ML-r²SCAN gives a single Ga ↔ Ni site swap in GaNiTa (space group No. 62) (charge: 0) an energy to exchange two nearby atoms of 1.42 eV.